Estimated by a model fitted to DFT

We ran ML-estimated HSE06 on C occupying one Zr site and the Te-on-O substitution on neighbouring sites in monoclinic ZrO2 and found that its complex binding energy for total charge +2 is 3.04 eV.
We ran ML-estimated r2SCAN on interstitial Ru diffusion in GaN [P63mc] (wurtzite, charge +1) and found that its migration enthalpy is 1.25 eV.
We ran estimated HSE06 on Na replacing a Hf atom next to Zn substituting for Si in hafnon (HfSiO4) and found that its charge-conserving binding energy for Na_Hf(-1) + Zn_Si(-1) → Na_Hf–Zn_Si(-2) is 0.53 eV.
We ran ML-r2SCAN on vacancy-mediated Re diffusion in SiC [P63mc] (4H, on C's site, paired with a vacancy of C, charge -1) and found that its migration energy is 4.22 eV.
When Fe substituting for Al as a nearest neighbour of Be at a site normally held by Al in α-Al2O3 is calculated with ML-predicted HSE06 (remark: shallow levels aren't counted), the E(+2/+1) − E_VBM is 0.39 eV.
We ran ML-estimated HSE06 on a complex of a Be atom occupying an In site and a Na interstitial in zinc-blende InP and found that its complex binding energy, Be_In(-1) + Na_i(+1) → Be_In–Na_i(0) is 0.39 eV.
When F_i carrying total charge +1 in Sc2O3 [Ia-3] (bixbyite) is calculated with ML-estimated r2SCAN, the migration enthalpy is 2.16 eV.
We ran ML-HSE06 on the In_La-Zn_La pair in hexagonal La2O3 and found that its binding energy (positive if they attract) (In_La(0) + Zn_La(0) → In_La–Zn_La(0)) is 0.26 eV.
We ran ML-estimated HSE06 on Na at a site normally held by Hf adjacent to Li occupying one Hf site in monoclinic HfO2 and found that its binding energy of the pair in charge state -2 is 1.28 eV.
We ran surrogate HSE06 on a complex of a F_O substitution and lithium in place of one tin atom in rutile SnO2 and found that its energy lowering upon pairing, F_O(+1) + Li_Sn(+1) → F_O–Li_Sn(+2) is 0.65 eV.
We ran estimated HSE06 on an oxygen interstitial beside a Cu_i interstitial in diamond cubic Si and found that its complex binding energy, Cu_i(0) + O_i(0) → Cu_i–O_i(0) is 0.24 eV.
We ran surrogate r2SCAN on Ti hopping via vacancies in ZnS [F-43m] (zinc-blende, on Zn's site, paired with a vacancy of Zn, charge 0) and found that its rate-limiting migration barrier is 1.5 eV.
When S on interstitial sites in the -2 charge state in Y2O3 [Ia-3] (bixbyite) is calculated with ML-predicted r2SCAN, the migration enthalpy is 1.63 eV.
We ran ML-r2SCAN on the -2 state of C on Zn moving with a neighbouring V_Zn in wurtzite ZnO and found that its migration barrier is 2.7 eV.
We ran ML-HSE06 on the Li interstitial in charge state +1 in bulk 2H-WS2 and found that its kinetic barrier to long-range diffusion is 0.58 eV.
When He_int in the +2 charge state in In0.5Ga0.5As, with In and Ga in alternate (001) planes (the real alloy is mostly random) is calculated with surrogate HSE06, the hopping barrier for long-range diffusion is 0.78 eV.